These calculated values have been blurred a little, so none is exact

Crystal; Space group; System; Theory; Remark; Result
4H-SiC; -; interstitial C next to interstitial C; approximate HSE06; -; pair binding energy for a Fermi level at mid-gap 5.41 eV
β-Si3N4; P63/m; Si at a site normally held by N as a nearest neighbour of B substituting for Si; approximate HSE06; "B_Si–Si_N(-2) can rearrange into a lower defect; B_Si–Si_N can rearrange into a lower defect"; energy gain upon B_Si(-1) + Si_N(-1) → B_Si–Si_N(-2) -0.27 eV
α-quartz SiO2; P3221; complex of the C_O substitutional defect and substitutional C on the Si site at nearest-neighbour separation; approximate HSE06; -; complex binding energy for total charge 0 2.67 eV
zinc-blende GaAs; -; substitutional silicon on the gallium sublattice paired with a H_i interstitial; approximate HSE06; -; charge-neutral pair binding energy 1.89 eV
monoclinic HfO2; -; one Si atom in place of a host Hf atom next to Sr occupying one Hf site; approximate HSE06; "the host may rearrange around Si_Hf–Sr_Hf(+1); a lower state of Si_Hf–Sr_Hf(+1) may be missing; the host may rearrange around Sr_Hf(0)"; energy released by the reaction Si_Hf(+1) + Sr_Hf(0) → Si_Hf–Sr_Hf(+1) 1.72 eV
w-AlN; -; 1NN complex of substitutional Hf on the Al site with substitutional Mg on the Al site; approximate HSE06; -; binding energy (positive if they attract) (between neutral defects) 4.83 eV
alpha-Al2O3; R-3c; F substituting for O as a nearest neighbour of a single Ge atom replacing Al; approximate HSE06; -; fixed-charge binding energy (q = +2) -0.29 eV
diamond cubic Si; -; Si vacancy next to a Li atom at an interstitial site; approximate HSE06; the atom fills the vacancy; neutral complex dissociation energy 1.65 eV
bixbyite In2O3; Ia-3; Hf_In-Zr_In complex; approximate HSE06; -; binding energy with pair and constituents neutral -0.01 eV
β-Ga2O3; -; substitutional F on the O site and Li occupying one Ga site side by side; approximate HSE06; -; charge-neutral pair binding energy 4.3 eV
Hf0.5Zr0.5O2 in hafnia's polar orthorhombic form, with Hf and Zr in alternate (001) planes; -; nearest-neighbour configuration of a single Mg atom replacing Hf and a single C atom replacing O; approximate HSE06; -; binding energy (positive if they attract) (C_O(-2) + Mg_Hf(-2) → C_O–Mg_Hf(-4)) -1.3 eV
diamond; -; Al on C's site next to interstitial C; approximate HSE06; Al_C–C_i(+2) has rearranged away from the named sites; binding energy (attraction positive) for Al_C(+1) + C_i(+1) → Al_C–C_i(+2) 4.6 eV
hexagonal GeO2; -; Si on Ge's site next to Y on Ge's site; approximate HSE06; "Si_Ge–Y_Ge can rearrange into a lower defect; Y_Ge can rearrange into a lower defect"; charge-conserving binding energy for Si_Ge(0) + Y_Ge(-1) → Si_Ge–Y_Ge(-1) -0.2 eV
wurtzite GaN; -; Be on the Ga sublattice with B occupying one Ga site as its nearest neighbour; approximate HSE06; -; binding energy, neutral complex from neutral partners 0.66 eV
bixbyite Y2O3; -; interstitial O next to interstitial O; approximate HSE06; O_i–O_i(-4) is lower with its parts further apart; pair binding energy for a Fermi level at the conduction band's bottom -1.12 eV
monoclinic ZrO2; -; one H atom in an interstitial position immediately neighbouring a single O vacancy; approximate HSE06; -; binding energy of the -1 complex 0.8 eV